Wherever a method is named below, the value is a machine-learned estimate of what it would give, not a calculation or measurement. Some random noise has been added.

[surrogate DFT-HSE06] The pair binding energy for the first-neighbour pair formed by an extra tantalum atom on the monolayer and one carbon atom adsorbed on the sheet in MoTe2 monolayer (remark: all defects neutral) is 1.26 eV.
Surrogate DFT-HSE06 E_bind for neutral pair from neutral constituents (positive = bound) for a Sn–Hf defect pair (Sn_Si–Hfᵢ) in zinc-blende GeSi (#216, modeled as an ordered alloy): about 0.26 eV.
As for an extra copper atom between lattice sites at the buried interface of a-TaYO4-covered Si (001) (remark: an idealized interface; a learned potential made the glass), the interfacial dopant segregation energy with surrogate DFT-r2SCAN comes out at about -0.6 eV.
Next is RuO2 (100) coated with CuPd (110), with chromium at 11.3 atoms per nm² at the boundary (remark: this method has passed no lab check, and failed one on pairs that react), where surrogate r2SCAN+rVV10 puts the relaxed separation work at 2.7 J m⁻².
The surrogate DFT-HSE06 data give the binding energy (drop in energy from two distant neutral defects to one neutral pair) for the copper adatom next to an added hydrogen atom on top of the layer in MoSe2 monolayer as 1.1 eV.
The value we adopt for the surrogate DFT-r2SCAN relaxed separation work of the Cu (111)/MgGa2O4 (001) interface after the addition of sulfur at a coverage of 0.33 ML (remark: not checked against measurements) is 0.0 J m⁻².
Property: relaxed separation work (lower of the values for leaving the impurity on the film or on the substrate); system: the Ga (010)/Y2O3 (110) interface after the addition of 8.8e14 atoms/cm² of titanium (remark: this method failed a lab check: a work of adhesion's change between two substrates); surrogate r2SCAN+rVV10 value: about 2.4 J m⁻².
Applied to an extra copper atom on the monolayer next to sodium occupying one W site in WSe2 monolayer (remark: all defects neutral), surrogate DFT-HSE06 gives the pair binding energy as 1.7 eV.
The surrogate DFT-HSE06 binding energy (positive if they attract) (between neutral defects) for Ga on Si's site next to Ru on Si's site in zinc-blende SiGe (F-43m, an ordered alloy) is about 0.4 eV.
Surrogate r2SCAN+rVV10 | the Cu (111)/LiNbO3 (11-20) interface with an amount of chlorine equivalent to 0.13 ML (remark: this method failed a lab check: a work of adhesion's change between two substrates) | relaxed work of separation | 0.7 J m⁻²
Based on surrogate r2SCAN+rVV10, the relaxed separation work for Sb (0001)/Mo-ended Mo3Si (001) with zirconium at a coverage of 1.17 ML between film and substrate (remark: this method has passed no lab check, and failed one on pairs that react) is estimated at 3.0 J m⁻².
